ML estimates

Pt16In11Cr18Sc2 (P-3m1)
functional: ML-r2SCAN
plasma energy: 2.13 eV